# Neural-network predictions (not first-principles results)

[ML-r²SCAN+rVV10] amorphous Si78B18In4 oxide (remark: a learned potential made the glass): formation energy E_f = -2.85 eV per atom
[ML-DFT-r2SCAN] amorphous Hf₆₄N₃₆ (remark: a learned potential made the glass): formation energy E_f = -1.13 eV per atom
[ML-DFT-r2SCAN] amorphous Fe₅₉Co₂₃B₁₃Ge₅ (remark: a learned potential made the glass): formation energy E_f = 0.03 eV per atom
[ML-DFT-r2SCAN] amorphous Fe₈₈P₇Co₅ (remark: a learned potential made the glass): formation energy E_f = 0.03 eV per atom